The ML-estimated shear modulus of TiS2.13O0.87 has a value of 34.1 gigapascals.
This thesis concerns ScSe2, which has an ML-estimated refractive index of 3.53.
Product: Ga1.44Sb0.56Te0.15
ML-estimated band gap: 0.28 eV
If I recall correctly, Cs3AsSe3 has an ML-estimated formation enthalpy of -1.19 eV per atom.